Learned estimates of DFT results for possibly hypothetical materials (not first-principles results).

With ML-r²SCAN with hybrid band edges, we obtain for the 4H-SiC–a-Hf0.9Si0.1O2 interface (remark: a learned potential made the glass; this method failed a lab check) a conduction band discontinuity (barrier for electrons) of 1.08 eV.
With ML-r²SCAN with hybrid band edges, we obtain for the 4H-SiC–a-Hf0.9Sc0.1O1.67N0.19 interface (remark: a learned potential made the glass; this method failed a lab check) a conduction band discontinuity (barrier for electrons) of 0.60 eV.
Calculations on amorphous La2Si2O7 on monolayer MoS2 with ML-r²SCAN with hybrid band edges (remark: a learned potential made the glass; this method failed a lab check) yield a conduction band discontinuity (barrier for electrons) of 3.42 eV.
With ML-r²SCAN with hybrid band edges, we obtain for the 1L tungsten diselenide–a-B0.6Ba0.4O1.11N0.12 interface (remark: a learned potential made the glass; this method failed a lab check) a conduction band discontinuity (barrier for electrons) of 2.82 eV.
With ML-r²SCAN with hybrid band edges, we obtain for the 1L molybdenum ditelluride–a-Al0.9Y0.1O0.91N0.39 interface (remark: a learned potential made the glass; this method failed a lab check) a conduction band discontinuity (barrier for electrons) of 1.51 eV.
Calculations on amorphous Y0.9La0.1O1.29N0.14 on 4H-SiC with ML-r²SCAN with hybrid band edges (remark: a learned potential made the glass; this method failed a lab check) yield a conduction band discontinuity (barrier for electrons) of -0.10 eV.
With ML-r²SCAN with hybrid band edges, we obtain for the gallium arsenide–a-Hf0.6Si0.4O2 interface (remark: a learned potential made the glass; this method failed a lab check) a conduction band discontinuity (barrier for electrons) of 2.67 eV.
Calculations on amorphous Mg2Al2O5 on GaN with ML-r²SCAN with hybrid band edges (remark: a learned potential made the glass; this method failed a lab check) yield a conduction band discontinuity (barrier for electrons) of 1.76 eV.
Calculations on the gallium nitride–a-Dy0.7Sr0.3O1.35 interface with ML-r²SCAN with hybrid band edges (remark: a learned potential made the glass; this method failed a lab check; 4f levels left out) yield a conduction band discontinuity (barrier for electrons) of 1.36 eV.
Calculations on the 4H-SiC–a-Hf0.7Zn0.3O1.24N0.31 interface with ML-r²SCAN with hybrid band edges (remark: a learned potential made the glass; this method failed a lab check) yield a conduction band discontinuity (barrier for electrons) of 0.15 eV.
Calculations on the gallium nitride–a-DyO1.29N0.14 interface with ML-r²SCAN with hybrid band edges (remark: a learned potential made the glass; this method failed a lab check; 4f levels left out) yield a conduction band discontinuity (barrier for electrons) of 1.20 eV.
With ML-r²SCAN with hybrid band edges, we obtain for the gallium nitride–a-Ba2Sc2O5 interface (remark: a learned potential made the glass; this method failed a lab check) a conduction band discontinuity (barrier for electrons) of 1.55 eV.
Calculations on the indium antimonide–a-Y0.6Lu0.4O1.5 interface with ML-r²SCAN with hybrid band edges (remark: a learned potential made the glass; this method failed a lab check) yield a conduction band discontinuity (barrier for electrons) of 3.04 eV.
Calculations on the gallium nitride–a-Ta0.7Zr0.3O2.35 interface with ML-r²SCAN with hybrid band edges (remark: a learned potential made the glass; this method failed a lab check) yield a conduction band discontinuity (barrier for electrons) of 1.31 eV.
Calculations on the gallium phosphide–a-Hf0.8Y0.2O1.9 interface with ML-r²SCAN with hybrid band edges (remark: a learned potential made the glass; this method failed a lab check) yield a conduction band discontinuity (barrier for electrons) of 1.49 eV.
Calculations on the gallium nitride–a-La0.6Zr0.4O1.7 interface with ML-r²SCAN with hybrid band edges (remark: a learned potential made the glass; this method failed a lab check) yield a conduction band discontinuity (barrier for electrons) of 1.72 eV.